Surrogate-model predictions

| formula | functional | remark | work of separation W<sub>sep</sub> [J m⁻²] |
|---|---|---|---|
| In(110) on a ZnGa<sub>2</sub>S<sub>4</sub>(100) substrate | estimated r2SCAN+rVV10 | this method failed a lab check: work of separation | 0.7 |
| P63/mmc Os(0001) on R-3m YOF(0001) | estimated r2SCAN+rVV10 | this method failed a lab check: work of separation | 0.6 |